ML estimates for possibly hypothetical materials (not first-principles results):

crystal  symmetry  system  functional  remark  result
amorphous Al86Zr14 oxynitride with 25% N  -  -  ML-r2SCAN with HSE06's shift  a learned potential made the glass; this method failed a lab check  estimated band gap energy by the Tauc method 4.33 eV
triclinic GdGe₃Te₆  P1̄  (001) facet  ML-r2SCAN+rVV10  -  ionization potential (IP) 5.34 eV
CoSi₂(111) with a Mo(110) overlayer  -  -  ML-r2SCAN+rVV10  this method failed a lab check  ideal work of separation 4.46 J/m²
monoclinic BiIn₇Se₂₀  Cm  (111) facet  ML-r2SCAN+rVV10  -  surface energy per unit area 0.28 J/m²
hexagonal Nb₃GaC₂  P6₃/mmc  (0001) facet  ML-RPBE  -  *CO adsorption energy ΔE from RPBE -2.26 eV
MgCdTe2  Pmn21  Te on Mg's site  ML-hybrid DFT (HSE06)  further charges may be stable  (0/1+) level relative to the valence band maximum 0.56 eV
trigonal CaMgZnAs₂  P3m1  -  ML-DFT (r2SCAN)  -  average lattice thermal conductivity κ_L at 300 K without isotope scattering (Boltzmann transport equation, r2SCAN) 4.2 W/(m K)
ZrSe₂ monolayer supported on VSe₂  -  -  ML-r2SCAN+rVV10  -  unrelaxed work of adhesion 0.27 J/m²